Surrogate-model predictions

compound, symmetry, case, theory, result
α-quartz SiO2, -, nearest-neighbour configuration of P at a site normally held by Si and one Cu atom in an interstitial position, estimated HSE06, charge-neutral pair binding energy 3.88 eV
zinc-blende AlAs, F-43m, substitutional Sc on the Al sublattice next to a vacancy on the As site, surrogate HSE06, energy gain upon Sc_Al(0) + v_As(-1) → Sc_Al–v_As(-1) 0.83 eV